At the ML-r²SCAN with HSE06 band edges level, O vacancy in GeMoO5 (P21/c) (in the growth that favours it most) (remark: further charges may be stable) shows a formation energy with Fermi level in mid gap of -0.54 eV.
At the ML-r2SCAN meta-GGA level, the Sc3CoC4–GaSb(100) interface shows an interface energy of 0.11 J/m².
At the ML-r²SCAN+rVV10 level, Ir(001)/Ti-terminated Ti2AlN(0001) (remark: this method failed a lab check) shows a work of separation of 6.59 J/m².
At the ML-r2SCAN meta-GGA level, Ho4NiAs4Pt2Rh (P-1) shows a plasma frequency of 2.24 eV.
At the ML-r²SCAN+rVV10 level, Pb(111)/B-terminated VB2(0001) (remark: this method failed a lab check) shows a work of separation of 1.62 J/m².
According to ML-r²SCAN+rVV10 with HSE06 band edges, Pd(111)/Na2O(110) has an electron barrier of 1.42 eV.
According to ML-r²SCAN+rVV10 with HSE06 band edges, antisite B on the Se sublattice in Rb4B9Se9 (P-1) (growth conditions most conducive to defect formation) (remark: further charges may be stable) has a formation energy with Fermi level in mid gap of 3.16 eV.
At the ML-r²SCAN+rVV10 level, zinc ruthenium selenide (ZnRuSe2) (P-4m2) shows a formation energy of -0.31 eV/atom.
According to ML-RPBE, the (001) face of Zn5Sc2Si5As2 (C2) has an adsorption energy of CO by RPBE of -0.36 eV.
According to ML-r²SCAN with hybrid band edges, amorphous La0.6Hf0.4O1.7 in contact with 4H-SiC (remark: a learned potential made the glass; this method failed a lab check) has an electron barrier of 0.45 eV.
According to ML-r2SCAN meta-GGA, Ni4Co2Al7GdSb (I4/mmm) has an estimated band gap of 0.00 eV.
According to ML-r²SCAN+rVV10, Ba2Sr3CaS6 (C2/m) has a mean electron effective mass of 0.44 m_e.
According to ML-HSE06 with spin-orbit coupling, rubidium lithium gallium antimonide (Rb2LiGaSb2) (Ibam) has an estimated band gap of 0.87 eV.
At the ML-r²SCAN+rVV10 level, the (001) face of zirconium manganese telluride (Zr2MnTe2) (I4/mmm) shows a surface energy of 0.24 J/m2.
At the ML-r²SCAN+rVV10 level, Pb(001)/Zr-terminated CaZrO3(010) (remark: this method failed a lab check) shows a work of separation of 0.53 J/m².
At the ML-r2SCAN meta-GGA level, Ca2Cu7Zn3 (Fd-3m) shows a plasma frequency of 5.27 eV.
According to ML-r²SCAN+rVV10 with HSE06 band edges, perovskite CaSnO3(100)/cubic ScNiBi(110) has a valence offset (film less substrate) of -3.97 eV.
At the ML-r²SCAN+rVV10 level, Y8Cu4AgSb16Ir2 (Amm2) shows a bulk modulus of 83 GPa.
According to ML-r2SCAN meta-GGA, a Re3Nb electrode on amorphous Al2O3 (remark: a learned potential made the glass) has a unrelaxed work of separation of 2.61 J/m².
At the ML-r²SCAN with HSE06 band edges level, F substituting for O in strontium calcium tungsten oxide (Sr2CaWO6) (P21/c) (remark: further charges may be stable) shows a transition level above valence band (0/-1) of 4.52 eV.
According to ML-r²SCAN with HSE06 band edges, Ta substituting for Ti in lead zirconium titanium oxide (Pb4Zr3TiO12) (P1) (growth conditions most conducive to defect formation) (remark: further charges may be stable) has a formation energy with Fermi level in mid gap of -0.35 eV.
At the ML-r2SCAN meta-GGA level, the (02-21) face of Bi6SeO12 (R-3) shows an ionization energy of 5.47 eV.
At the ML-r²SCAN+rVV10 level, amorphous tin barium tantalum oxide (Sn0.36Ba0.34Ta0.3O1.81) (remark: a learned potential made the glass) shows a formation energy of -2.68 eV/atom.
According to ML-r2SCAN meta-GGA, Mg29Al2Ag18Au7 intermetallic (Pmmm) has a plasma frequency of 6.16 eV.